- CoHfMnSi₂Ti in R3, rhombohedral: ML-r²SCAN+rVV10 site magnetic moment (max.) 2.7 μB